(010)-oriented CoGaGe2 surface (Cmcm) by ML-r2SCAN → γ_surf 0.87 J/m^2
(221)-oriented Sr5Al4Se8S3 surface (Cmce) by ML-r2SCAN+rVV10 → γ_surf 0.63 J/m^2